Surrogate-model predictions for materials that may not exist:

Calculations on the GaAs–Al0.9375Ga0.0625As0.4375Sb0.5625 heterointerface grown on GaAs0.5625Sb0.4375(001) with ML-HSE06 with spin–orbit coupling (remark: this method failed a lab check) yield a hole barrier from the first layer into the second of 0.06 eV. With ML-HSE06 with spin–orbit coupling, we obtain for the In0.375Ga0.625As0.8125Sb0.1875–GaAsSb (Sb fraction 0.25) heterointerface grown on GaSb(001) (remark: this method failed a lab check) a hole barrier from the first layer into the second of -0.13 eV. Calculations on the CdSTe (Te fraction 0.8125)–CdTe heterointerface grown on Hg0.5Cd0.5Te(001) with ML-HSE06 with spin–orbit coupling (remark: this method failed a lab check) yield a hole barrier from the first layer into the second of -0.04 eV. Calculations on the Ge–Zn0.875Cd0.125S0.3125Se0.6875 heterointerface grown on ZnSe(001) with ML-HSE06 with spin–orbit coupling (remark: this method failed a lab check) yield a hole barrier from the first layer into the second of 1.60 eV. Calculations on the GeSn (Sn fraction 0.0625)–Si0.0625Ge0.84375Sn0.09375 heterointerface grown on Si0.25Ge0.75(001) with ML-HSE06 with spin–orbit coupling (remark: this method failed a lab check) yield a hole barrier from the first layer into the second of -0.01 eV. With ML-HSE06 with spin–orbit coupling, we obtain for the InAlAs (In fraction 0.3125)–In0.4375Al0.4375Ga0.125Sb heterointerface grown on GaSb(001) (remark: this method failed a lab check) a hole barrier from the first layer into the second of -0.69 eV. With ML-HSE06 with spin–orbit coupling, we obtain for the Al0.25Ga0.75As0.9375P0.0625–In0.1875Ga0.8125As0.9375P0.0625 heterointerface grown on GaAs(001) (remark: this method failed a lab check) a hole barrier from the first layer into the second of -0.21 eV. With ML-HSE06 with spin–orbit coupling, we obtain for In0.125Ga0.875As/AlP0.4375Sb0.5625 on AlAs0.5P0.5(110) (remark: this method failed a lab check) a hole barrier from the first layer into the second of -0.09 eV.